{"formula": "ZrSiAg4Te2S4", "sg": "C2/c", "xc": "ML-r²SCAN", "shear modulus [GPa]": 13}
{"formula": "amorphous Al61As39 oxide", "xc": "ML-r²SCAN", "remark": "a learned potential made the glass", "formation energy [eV/atom]": -2.7}
{"formula": "(310) In31NbP32 surface", "sg": "P-43m", "xc": "ML-r²SCAN", "ionization potential [eV]": 4.9}
{"formula": "(01-12) BaNb2O11P2 surface", "sg": "R-3m", "xc": "ML-RPBE", "adsorption energy of C by RPBE [eV]": 4.2}